LaAl0.75In0.25O3/K0.5Ag0.5Nb0.25Sb0.75O3 on K0.5Ag0.5TaO3(001) was studied in an ML model of a dielectric-dependent hybrid + spin-orbit coupling (remark: this method failed a lab check), where its hole barrier from the first layer into the second equals -0.15 eV. Hf2La3P8Zn3Zr2(010) surface (Pm) was studied in ML-r²SCAN+rVV10, where its surface energy equals 1.25 J/m2. Within ML-r2SCAN, the Fe3Mo–HfO2 interface, interfacial oxygen 2 nm⁻² (remark: a learned potential made the glass) is found to have a unrelaxed work of separation of 2.73 J/m². Within ML-r2SCAN, a neutral Cu vacancy in CuBO2 (I-4m2) (Cu-rich) is found to have a formation energy of -0.01 eV. As16Ir7Li (P1) was studied in ML-r2SCAN, where its shear modulus equals 102 GPa. Ta on top of 4H-SiC(0001) was studied in ML-r2SCAN, where its interface energy equals 0.92 J/m². A silicon atom occupying a gallium lattice site (Si_Ga) in ordered CuGa0.5Al0.5O2 (P-3m1) (at the chemical potential limit most favorable to the defect) was studied in ML-r²SCAN with HSE06 band edges (remark: further charges may be stable), where its formation energy with Fermi level in mid gap equals 1.57 eV. Ta5Si3 on top of InGaP2(001) was studied in ML-r2SCAN, where its interface energy equals 0.91 J/m². Within ML-HSE06, CrF5Sr (P212121) is found to have an estimated band gap of 5.69 eV. Within ML-HSE06, Ag3F26Na3Nb3 (P21/c) is found to have an electronic permittivity of 2.45. Within ML-r2SCAN, CuF6Tl3 (R-3m) is found to have a formation energy of -1.88 eV/atom. Mo3Ga on top of SiGe(100) was studied in ML-r²SCAN with HSE06 band edges (remark: this method failed a lab check), where its electron barrier equals 0.63 eV.